the interface of GaAs1−xPx (x = 0.25) with GaAs1−xPx (x = 0.0625) on a (001) InP substrate was studied in ML-HSE06 with spin–orbit coupling (remark: this method failed a lab check), where its hole barrier from the first layer into the second equals -0.03 eV. the interface of Si1−xGex (x = 0.75) with In0.1875Al0.3125Ga0.5As0.375Sb0.625 on a (001) InP substrate was studied in ML-HSE06 with spin–orbit coupling (remark: this method failed a lab check), where its hole barrier from the first layer into the second equals 0.09 eV. the interface of AlxGa1−xSb (x = 0.6875) with HgxCd1−xSe (x = 0.3125) on a (001) InAs substrate was studied in ML-HSE06 with spin–orbit coupling (remark: this method failed a lab check), where its hole barrier from the first layer into the second equals 0.94 eV. the interface of InAs1−xPx (x = 0.25) with InxGa1−xAs (x = 0.4375) on a (001) GaAs substrate was studied in ML-HSE06 with spin–orbit coupling (remark: this method failed a lab check), where its hole barrier from the first layer into the second equals 0.06 eV. Within ML-HSE06 with spin–orbit coupling, In0.1875Al0.0625Ga0.75As/Al0.25Ga0.75As on GaAs(001) (remark: this method failed a lab check) is found to have a hole barrier from the first layer into the second of 0.19 eV. the interface of ZnS1−xTex (x = 0.375) with Si1−xGex (x = 0.75) on a (001) InP substrate was studied in ML-HSE06 with spin–orbit coupling (remark: this method failed a lab check), where its hole barrier from the first layer into the second equals -0.90 eV. Cd0.9375Mg0.0625S0.5625Te0.4375/ZnTe on GaSb(001) was studied in ML-HSE06 with spin–orbit coupling (remark: this method failed a lab check), where its hole barrier from the first layer into the second equals -0.49 eV. Within ML-HSE06 with spin–orbit coupling, In0.5Al0.5P/In0.125Al0.75Ga0.125P0.8125Sb0.1875 on GaAs0.875P0.125(001) (remark: this method failed a lab check) is found to have a hole barrier from the first layer into the second of -0.40 eV. Within ML-HSE06 with spin–orbit coupling, the interface of AlxGa1−xSb (x = 0.4375) with In0.9375Ga0.0625P0.625Sb0.375 on a (110) InP substrate (remark: this method failed a lab check) is found to have a hole barrier from the first layer into the second of 0.32 eV. Al0.8125Ga0.1875As/AlAs0.625P0.375 on GaAs(001) was studied in ML-HSE06 with spin–orbit coupling (remark: this method failed a lab check), where its hole barrier from the first layer into the second equals 0.24 eV. Within ML-HSE06 with spin–orbit coupling, the interface of In0.625Al0.1875Ga0.1875As with In0.25Ga0.75As0.6875Sb0.3125 on a (001) GaSb substrate (remark: this method failed a lab check) is found to have a hole barrier from the first layer into the second of -0.37 eV. the interface of In0.375Al0.625As0.75P0.25 with In0.625Al0.375As0.75P0.25 on a (001) GaSb substrate was studied in ML-HSE06 with spin–orbit coupling (remark: this method failed a lab check), where its hole barrier from the first layer into the second equals -0.03 eV. Si0.09375Ge0.90625/AlAs0.875P0.125 on GaAs(001) was studied in ML-HSE06 with spin–orbit coupling (remark: this method failed a lab check), where its hole barrier from the first layer into the second equals 1.23 eV. Within ML-HSE06 with spin–orbit coupling, MgS/GaP on GaAs(001) (remark: this method failed a lab check) is found to have a hole barrier from the first layer into the second of -2.15 eV. Within ML-HSE06 with spin–orbit coupling, InAs0.875Sb0.125/CdSe0.6875Te0.3125 on MgS0.3125Te0.6875(001) (remark: this method failed a lab check) is found to have a hole barrier from the first layer into the second of 0.56 eV. Within ML-HSE06 with spin–orbit coupling, GaAs/In0.8125Ga0.1875As0.8125P0.1875 on GaAs(001) (remark: this method failed a lab check) is found to have a hole barrier from the first layer into the second of -0.19 eV. Within ML-HSE06 with spin–orbit coupling, the interface of Si1−xSnx (x = 0.0625) with Zn1−xGex (x = 0.09375) on a (001) Si0.5Ge0.5 substrate (remark: this method failed a lab check) is found to have a hole barrier from the first layer into the second of -0.04 eV. Within ML-HSE06 with spin–orbit coupling, the interface of In0.625Al0.25Ga0.125As0.4375Sb0.5625 with In0.25Al0.75As0.1875Sb0.8125 on a (001) In0.75Al0.25As substrate (remark: this method failed a lab check) is found to have a hole barrier from the first layer into the second of 0.08 eV. Within ML-HSE06 with spin–orbit coupling, ZnS0.4375Se0.5625/In0.25Ga0.75P on GaAs(110) (remark: this method failed a lab check) is found to have a hole barrier from the first layer into the second of -0.70 eV. Within ML-HSE06 with spin–orbit coupling, the interface of In0.375Ga0.625As0.25P0.75 with AlAs1−xPx (x = 0.875) on a (110) GaAs substrate (remark: this method failed a lab check) is found to have a hole barrier from the first layer into the second of 0.55 eV. Within ML-HSE06 with spin–orbit coupling, Al0.375Ga0.625Sb/CdSe0.8125Te0.1875 on GaSb(110) (remark: this method failed a lab check) is found to have a hole barrier from the first layer into the second of 1.12 eV. the interface of In0.5625Al0.4375As0.25P0.75 with In0.5625Al0.1875Ga0.25As on a (001) AlAs0.8125Sb0.1875 substrate was studied in ML-HSE06 with spin–orbit coupling (remark: this method failed a lab check), where its hole barrier from the first layer into the second equals -0.54 eV. Within ML-HSE06 with spin–orbit coupling, the interface of In0.375Ga0.625P0.5Sb0.5 with AlxGa1−xAs (x = 0.5625) on a (001) AlAs0.375P0.625 substrate (remark: this method failed a lab check) is found to have a hole barrier from the first layer into the second of 0.97 eV. the interface of AlAs1−xSbx (x = 0.25) with Al0.0625Ga0.9375As0.375P0.625 on a (001) InP substrate was studied in ML-HSE06 with spin–orbit coupling (remark: this method failed a lab check), where its hole barrier from the first layer into the second equals -0.19 eV.